Estimates, from a fitted model

# ML-estimated mean atomic volume [Å³ per atom]
K3Nb5H24O26 is 10.3
LiGa3H8 is 12.7
Ca2CdGe2O7 is 13.9
Sr2Pr2GeO7 is 14.8
ScNi2Ge2 is 14.9
Sc6Zn5Se is 19.3
P2_12_12_1 B2H10C2RhO4 is 9.1
Ca2Ce2MgH2O7 is 12.2
Rb2Na4CrO6 is 16.1
Nd6Mg(GeSe7)2 is 25
Ga2Pb2WO9 is 13.7
B10H22Cl4S2Ge is 12.1
Tl3Sb2N3O9F6 is 15.8
P6_3/mmc MnBe2 is 9.0
Rb6InZr3S14 is 28
CsFeSe2 is 32